ML estimates for real and hypothetical materials:

When a chlorine atom occupying an oxygen lattice site (Cl_O) in Ca4Al2Si2O11 (space group C2) is calculated with ML-r2SCAN with HSE06 band edges (remark: further charges may be stable), the transition level above valence band (0/-1) is 5.66 eV.

We ran ML-r²SCAN on Mg4Pd2CuIr (space group R-3m) and found that its estimated band gap is 0.00 eV.